# Approximate values from a learned model

ML-PBEsol gives V₃Sc₂Zr₅Na₃O₂₂ [#5] a predicted band gap Eg of 2.6 eV.

ML-r2SCAN+rVV10 predicts that amorphous Ga36As20Ge16Se28 (remark: a learned potential made the glass) has a formation energy of -0.3 eV atom⁻¹.

ML-r2SCAN+rVV10 with HSE06 band edges predicts that the Al (001)–LiYF₄ (112) interface has an n-type Schottky barrier height of 3.5 eV.

ML-r2SCAN with HSE06 band edges gives V on Y's site in Y5InN6 [C2/m] (remark: further charges may be stable) a charge-state transition level (0/1-) referenced to the VBM of 1.7 eV.

ML-r2SCAN gives Pd3Bi2S2 [R-3m] a formation energy per atom of -0.4 eV atom⁻¹.

ML-HSE06 + SOC predicts that the junction between AlAs₁₋ₓPₓ (x = 0.5625) and In₀.₃₇₅Ga₀.₆₂₅As₀.₀₆₂₅P₀.₉₃₇₅ (substrate: GaAs(001)) (remark: this method failed a lab check) has an electron barrier from the first layer into the second layer of 0.3 eV.

ML-r2SCAN+rVV10 gives the (010) Rb₆Cs₁₂SBr₁₆Cl₄ surface [#2] a surface energy per unit area of 0.2 J/m^2.

ML-r2SCAN predicts that the (21-30) Cd₃La surface [#194] has a surface energy per unit area of 0.8 J/m^2.

ML-r2SCAN predicts that Sc₉Mn₃Y₂ [#63] has a predicted band gap Eg of 0.0 eV.

ML-r2SCAN+rVV10 gives a-B₉₀H₁₀ (mass density 3.112 g cm⁻³) (remark: a learned potential made the glass) a tensile modulus of 612 GPa.

ML-r2SCAN+rVV10 gives the PbBi₂Se₄ bilayer (remark: this method failed a lab check) a work of separation W_sep of 0.29 J/m^2.

ML-HSE06 + SOC predicts that In0.125Al0.625Ga0.25N/Al0.3125Ga0.6875N on GaN(0001) (remark: this method failed a lab check) has a hole barrier from the first layer into the second layer of -0.1 eV.

ML-HSE06 gives Nb₂Hg₂O₇ [#9] a high-frequency dielectric constant ε∞ of 5.5.

ML-r2SCAN+rVV10 predicts that amorphous 50B₂O₃-38.7ZnO-11.3P₂O₅ (mol%) (remark: a learned potential made the glass) has a gravimetric density of 2.7 g/cm^3.

an ML model of a dielectric-dependent hybrid + SOC predicts that NaTaO3/BiAlO3 on SrTiO3(001) (remark: this method failed a lab check) has a hole barrier from the first layer into the second layer of -0.9 eV.

ML-r2SCAN with HSE06 band edges predicts that YGe on AlGaN2(000-1) (remark: this method failed a lab check) has an n-type Schottky barrier height of 1.8 eV.